* Rh5SnB2 in Ama2: ML-DFT (PBEsol) bulk modulus 241 GPa
* Na₂Si₃P₃ in C2/m, no. 12, sodium diffusion via vacancies, ion charge: 2, path: the easiest: ML-HSE06 on a learned potential's paths activation barrier for hopping 0.4 eV
* GaHfSbO₆ in P4₂nm, no. 102, (110) slab: ML-r2SCAN meta-GGA ionization potential (IP) 7.7 eV
* Zr₅Nb₃N₈ in Im3̄m, no. 229, (111) slab: ML-r2SCAN meta-GGA workfunction 3.6 eV
* Cs₂CdBr₄ in Pnma, no. 62: ML-r²SCAN+U+rVV10 and HSE06 optical dielectric constant 2.9
* Zn₄OS₃ in P3m1, no. 156: ML-r2SCAN meta-GGA enthalpy of formation -1.1 eV per atom
* BaY3 in P63/mmc: ML-r2SCAN meta-GGA enthalpy of formation 0.1 eV per atom
* Pb₃W gate on a-SiO₂: ML-r2SCAN meta-GGA (remark: a learned potential made the glass; this method failed a lab check) gate electrode EWF 3.9 eV